Rough figures, taken from calculations and perturbed at random.

For Zn migration by the interstitial mechanism in WSe2 (P63/mmc, bulk 2H, charge 0), the upper bound on the 3D migration barrier at the approximate DFT-r2SCAN level of theory is 4.17 eV.
Estimated upper bound on the 3D migration barrier for nitrogen hopping between interstitial positions in anatase titanium(IV) oxide (1- charge state) (approximate DFT-r2SCAN): 1.9 eV.
In this work, the upper bound on the 3D migration barrier for the nitrogen–vacancy pair moving on the oxygen sublattice in hexagonal lanthanum sesquioxide (1- charge state) (remark: At the highest saddle the closed shell isn't the lowest electronic state) at the approximate DFT-r2SCAN level is about 2.1 eV.
For Zn migration by the interstitial mechanism in BeO (P63mc, wurtzite, charge 0), we find the approximate DFT-r2SCAN upper bound on the 3D migration barrier to be about 1.92 eV.
Question: For silver hopping between interstitial positions in polar orthorhombic hafnium(IV) oxide (neutral charge state, unpaired electrons: 1), what is the upper limit of the migration energy within the (0 1 0) plane in approximate DFT-r2SCAN? Answer: 1.39 eV.
When sodium hopping between interstitial positions in ordered ferroelectric Hf0.5Zr0.5O2 (1+ charge state) is treated with approximate DFT-r2SCAN, the upper limit of the migration energy within the (0 1 0) plane is about 2.35 eV.
Turning to the nitrogen–vacancy pair moving on the oxygen sublattice in rhombohedral lithium metatantalate (1+ charge state), the approximate DFT-r2SCAN upper bound on the 3D migration barrier amounts to 1.6 eV.
